These calculated values have been blurred a little, so none is exact

Task: estimate the approximate HSE06 result for Ca on Ga's site next to interstitial H in β-Ga2O3 (space group C2/m).
Answer: E(+/0) - E_VBM -0.32 eV

Q: What does approximate HSE06 give for a fluorine–vacancy defect pair (F(C)–V(C)) in 4H-CSi (space group #186)?
A: The E(+/0) - E_VBM is 1.83 eV.